Estimates, from a fitted model

Columns: ML-estimated heat of formation [eV/atom]; ML-estimated atomic volume [Å³]
Cs4CdBr6 [R-3c] = -1.9, 40
Cl3H4HgP [P4/mmm] = -0.49, 17.9
AuO2 = 0.06, 12.8
FeGeIr2 = -0.21, 13.7
CrI7S2Sn4 = -0.52, 33
C4Li2N4O3 = -0.66, 10.9
O4Sr2Zr = -3.5, 15.1
CoHf6S13 = -1.6, 21
H2Si = 0.06, 14.5
CdN2Ti = -0.8, 12.7
ZnGeO3 = -1.9, 10.1
BaVN2 [R-3m] = -1.1, 15.5
orthorhombic C4Co13Yb4 [Cmmm, No. 65] = -0.25, 11.7
Se3.284Te13.136Si4 = -0.15, 30
LiSb = -0.44, 22
PdNiO2 = -1.0, 10.5
CuO6Ta2 = -2.6, 11.4
RhNi3 = -0.02, 11.7
Cu4Pd3 = -0.12, 13.2
Cu2MoO5 [C2/m] = -1.4, 13.4
Mg0.09Ni0.91O = -1.4, 9.2
Cr2MnO6Rb2 = -2.2, 14.2
Al4Mg4Ni3O13 = -2.8, 9.6
O54Ta22 = -3.1, 12.0